Surrogate-model predictions

formula & functional & remark & result \\
\hline
P63/mmc Cd(0001) on R-3 Mo3Te4(10-11) & ML-estimated r2SCAN+rVV10 & - & work of separation (WoS) 0.71 J/m2 \\
Im-3m Fe(111) on P6422 TaSi2(0001) & ML-estimated r2SCAN+rVV10 & - & work of separation (WoS) 4.34 J/m2 \\
B2 YAg (110) on a TiSi₂ (021) [Cmcm] substrate & ML-estimated r2SCAN+rVV10 & - & work of separation (WoS) 2.79 J/m2 \\
bct Pa (101) on a trigonal AgScSe₂ (101̄2) substrate & ML-estimated r2SCAN+rVV10 & this method failed a lab check: work of separation & work of separation (WoS) 2.21 J/m2 \\
tetragonal AuI (001) on a trigonal Te (101̄0) substrate & ML-estimated r2SCAN+rVV10 & - & work of separation (WoS) 0.21 J/m2 \\
tetragonal WSi₂ (001) on a hexagonal MoTe₂ (0001) substrate & ML-estimated r2SCAN+rVV10 & this method failed a lab check: work of separation & work of separation (WoS) 0.62 J/m2 \\
cubic ScPd₃ (100) on a hexagonal Co (0001) substrate & ML-estimated r2SCAN+rVV10 & - & work of separation (WoS) 3.6 J/m2 \\
cubic BeS (110) on a rhombohedral LiCoO₂ (0001) substrate & ML-estimated r2SCAN+rVV10 & - & work of separation (WoS) 0.52 J/m2 \\
D03 Fe₃Al (110) on a cubic InP (110) substrate & ML-estimated r2SCAN+rVV10 & this method failed a lab check: work of separation & work of separation (WoS) 2.33 J/m2 \\
C15 YRh₂ (100) on a tetragonal HfO₂ (001) substrate & ML-estimated r2SCAN+rVV10 & this method failed a lab check: work of separation & work of separation (WoS) 2.18 J/m2 \\
hexagonal Co (101̄1) on a trigonal Te (101̄0) substrate & ML-estimated r2SCAN+rVV10 & this method failed a lab check: work of separation & work of separation (WoS) 2.04 J/m2 \\
cubic Ca (100) on a TaN (112̄0) [P6̄2m] substrate & ML-estimated r2SCAN+rVV10 & - & work of separation (WoS) 2.5 J/m2 \\
B2 TiRe (111) on a hexagonal Zn (0001) substrate & ML-estimated r2SCAN+rVV10 & - & work of separation (WoS) 3.42 J/m2 \\
Sr (001) on a B-terminated aluminium diboride-structured ScB₂ (112̄1) substrate & ML-estimated r2SCAN+rVV10 & this method has passed no lab check, and failed one on pairs that react & interfacial cleavage energy 2.3 J/m2 \\
hexagonal Pt₂B (0001) on a hexagonal perovskite Ba₅Ta₄O₁₅ (0001) substrate & ML-estimated r2SCAN+rVV10 & this method failed a lab check: work of separation & work of separation (WoS) 0.69 J/m2 \\
monoclinic HfSe₃ (001) on a hexagonal GaN (112̄0) substrate & ML-estimated r2SCAN+rVV10 & - & work of separation (WoS) 0.38 J/m2 \\
P63/mmc Li3As(0001) on R-3m NaHoS2(0001) & ML-estimated r2SCAN+rVV10 & - & work of separation (WoS) 0.85 J/m2 \\
cubic Ir (110) on an orthorhombic SrZrO₃ (001) substrate & ML-estimated r2SCAN+rVV10 & this method failed a lab check: work of separation & work of separation (WoS) 2.1 J/m2 \\
cubic V₃Si (100) on an orthorhombic CrSBr (001) substrate & ML-estimated r2SCAN+rVV10 & this method failed a lab check: work of separation & work of separation (WoS) 0.69 J/m2 \\
Sc (0001) on a FeB-structured ZrSi (111) substrate & ML-estimated r2SCAN+rVV10 & this method has passed no lab check, and failed one on pairs that react & interfacial cleavage energy 3.03 J/m2 \\
orthorhombic TiSi (110) on a rhombohedral BaGeF₆ (011̄2) substrate & ML-estimated r2SCAN+rVV10 & this method failed a lab check: work of separation & work of separation (WoS) 0.98 J/m2 \\
orthorhombic Ag₃Sn (021) on a tetragonal MgF₂ (100) substrate & ML-estimated r2SCAN+rVV10 & this method failed a lab check: work of separation & work of separation (WoS) 0.36 J/m2 \\
rhombohedral LiPb (011̄2) on an orthorhombic Pb₃O₄ (100) substrate & ML-estimated r2SCAN+rVV10 & this method failed a lab check: work of separation & work of separation (WoS) 1.63 J/m2 \\
P6/mmm NbAu2(11-20) on Pmc21 ScAlN2(110) [wurtzite (10-10)] & ML-estimated r2SCAN+rVV10 & this method failed a lab check: work of separation & work of separation (WoS) 2.4 J/m2 \\